Machine-learning estimates for materials that may not exist (not first-principles results).

Task: estimate the ML-r2SCAN result for Sc3RuC4 on AlAs(001).
Answer: interfacial energy γ 0.00 J/m2

Q: What does ML-r2SCAN give for Ga2AsP(001) with a Pt2Si overlayer?
A: The interfacial energy γ is 0.81 J/m2.